| compound | space group | theory | result |
|---|---|---|---|
| Cs2Se2SiTe2Zn | C2 | ML-r²SCAN+rVV10 | universal anisotropic index 1.9 |
| In7Pd3 | Im-3m | ML-r2SCAN | imaginary dielectric function ε2(633 nm) 30 |
| AlHfKN4Si | P2_1/m | ML-r²SCAN+rVV10 | calculated density 5.4 g/cm^3 |
| CuO12Ti4Y2 | Cmmm | ML-HSE06 | ferromagnetic stabilization energy relative to the lowest competing magnetic order -3 meV per magnetic atom |
| C3H7NO7Ca | P212121 | ML-r²SCAN+rVV10 shifted to the HSE06 gap | direct optical absorption coefficient α at λ = 589 nm 0 per μm |
| Ge4Li9 | Cmcm | ML-r2SCAN | average interband dielectric loss factor ε″ over the 800–2500 nm band 15 |
| Hf6PbP2 | P-62m | ML-r2SCAN | ρλ product along the best axis 25 ×10⁻¹⁶ Ω m² |
| Ga2RuTi2 | P4/mbm | ML-r2SCAN | intensity reflection coefficient at 550 nm 54 % |